## monoclinic TeSe2O6 (space group P2_1/c)
ML-evGW0 results
predicted VBM–CBM gap: 3.65 eV

## triclinic C10H8CdN2O6V2 (space group P-1)
ML-HSE06 results
predicted VBM–CBM gap: 3.53 eV

## monoclinic Al(TeO3)F (space group P2_1/c)
ML-HSE06 results
predicted VBM–CBM gap: 5.22 eV

## monoclinic Pb11AlNi4Te16 (space group Cm)
ML-HSEsol results
predicted VBM–CBM gap: 0.33 eV

## C18H16ClN3O2 (space group Imm2)
ML-PBE0 results
predicted VBM–CBM gap: 4.43 eV

## triclinic CsCeTiTl2Br6Cl3 (space group P-1)
ML-HSE06 results
predicted VBM–CBM gap: 2.85 eV

## Cd3H4PbF12 (space group P-1)
ML-HSE06 results
predicted VBM–CBM gap: 5.93 eV

## orthorhombic Sr5Al2In2HN9 (space group Pmn2_1)
ML-G0W0 with spin-orbit coupling results
predicted VBM–CBM gap: 2.58 eV

## hexagonal Ca2V3O8 (space group P6_3)
ML-HSE06 results
predicted VBM–CBM gap: 2.63 eV

## monoclinic CsBaCr3F12 (space group C2/c)
ML-HSE06 results
predicted VBM–CBM gap: 5.05 eV

## MgZnTaN3 (space group Cc)
ML-HSE06 results
predicted VBM–CBM gap: 4.01 eV

## rhombohedral Ge2SeI2 (space group R-3m)
an ML model of an optimally tuned hybrid with spin-orbit coupling results
predicted VBM–CBM gap: 1.32 eV